ML-r2SCAN meta-GGA gives crystalline HfCrN2 on an a-HfO2 substrate (remark: a learned potential made the glass) an ideal work of separation with unrelaxed surfaces of 2.5 J/m^2.
ML-r2SCAN meta-GGA gives crystalline Ag3Ni on an a-Al2O3 substrate (remark: a learned potential made the glass) an ideal work of separation with unrelaxed surfaces of 0.7 J/m^2.
ML-r2SCAN meta-GGA predicts that TiW on an a-ZrO2 substrate (remark: a learned potential made the glass) has an ideal work of separation with unrelaxed surfaces of 4.1 J/m^2.
ML-r2SCAN meta-GGA gives BaGa on an a-HfO2 substrate, with 4.5 O/nm² at the interface (remark: a learned potential made the glass) an ideal work of separation with unrelaxed surfaces of 2.6 J/m^2.
ML-r2SCAN meta-GGA gives crystalline MoZrN2 on an a-Al2O3 substrate, with 7 O/nm² at the interface (remark: a learned potential made the glass) an ideal work of separation with unrelaxed surfaces of 3.6 J/m^2.
ML-r2SCAN meta-GGA predicts that crystalline Os3Zr on an a-HfO2 substrate (remark: a learned potential made the glass) has an ideal work of separation with unrelaxed surfaces of 3.4 J/m^2.
ML-r2SCAN meta-GGA predicts that GaTl on an a-Al2O3 substrate (remark: a learned potential made the glass) has an ideal work of separation with unrelaxed surfaces of 0.3 J/m^2.
ML-r2SCAN meta-GGA gives crystalline Be on an a-SiO2 substrate (remark: a learned potential made the glass) an ideal work of separation with unrelaxed surfaces of 1.1 J/m^2.
ML-r2SCAN meta-GGA predicts that crystalline Ni3Mo on amorphous ZrO2 (remark: a learned potential made the glass) has an ideal work of separation with unrelaxed surfaces of 2.3 J/m^2.
ML-r2SCAN meta-GGA predicts that largely disordered Pt3La on an a-HfO2 substrate (remark: a learned potential made the glass) has an ideal work of separation with unrelaxed surfaces of 2.9 J/m^2.
ML-r2SCAN meta-GGA gives largely disordered LaLu on amorphous HfSiO4 with 2 O/nm² between them (remark: a learned potential made the glass) an ideal work of separation with unrelaxed surfaces of 3.5 J/m^2.
ML-r2SCAN meta-GGA predicts that crystalline Sn3Ni on an a-Al2O3 substrate (remark: a learned potential made the glass) has an ideal work of separation with unrelaxed surfaces of 0.4 J/m^2.
ML-r2SCAN meta-GGA gives largely disordered LuV on an a-Al2O3 substrate (remark: a learned potential made the glass) an ideal work of separation with unrelaxed surfaces of 4.3 J/m^2.
ML-r2SCAN meta-GGA predicts that Hf3Sn on an a-ZrO2 substrate (remark: a learned potential made the glass) has an ideal work of separation with unrelaxed surfaces of 3.2 J/m^2.
ML-r2SCAN meta-GGA predicts that largely disordered Pb3Ti on an a-HfO2 substrate (remark: a learned potential made the glass) has an ideal work of separation with unrelaxed surfaces of 1.1 J/m^2.
ML-r2SCAN meta-GGA predicts that NiPd on an a-Al2O3 substrate (remark: a learned potential made the glass) has an ideal work of separation with unrelaxed surfaces of 1.3 J/m^2.
ML-r2SCAN meta-GGA gives Mg3Y on amorphous ZrO2 (remark: a learned potential made the glass) an ideal work of separation with unrelaxed surfaces of 2.7 J/m^2.
ML-r2SCAN meta-GGA gives largely disordered Ir3La on amorphous ZrO2 (remark: a learned potential made the glass) an ideal work of separation with unrelaxed surfaces of 3.5 J/m^2.
ML-r2SCAN meta-GGA predicts that crystalline HfZrC2 on amorphous Al2O3 with 4.5 O/nm² between them (remark: a learned potential made the glass) has an ideal work of separation with unrelaxed surfaces of 2.7 J/m^2.
ML-r2SCAN meta-GGA predicts that largely disordered MgTc on an a-Al2O3 substrate, with 4.5 O/nm² at the interface (remark: a learned potential made the glass) has an ideal work of separation with unrelaxed surfaces of 3.2 J/m^2.
ML-r2SCAN meta-GGA gives Sb3Ir on an a-HfSiO4 substrate (remark: a learned potential made the glass) an ideal work of separation with unrelaxed surfaces of 0.2 J/m^2.
ML-r2SCAN meta-GGA gives crystalline HfAlC2 on amorphous ZrO2 (remark: a learned potential made the glass) an ideal work of separation with unrelaxed surfaces of 3.7 J/m^2.
ML-r2SCAN meta-GGA predicts that crystalline WZrC2 on amorphous HfSiO4 (remark: a learned potential made the glass) has an ideal work of separation with unrelaxed surfaces of 1.3 J/m^2.
ML-r2SCAN meta-GGA predicts that Tc3Cu on an a-Al2O3 substrate (remark: a learned potential made the glass) has an ideal work of separation with unrelaxed surfaces of 1.7 J/m^2.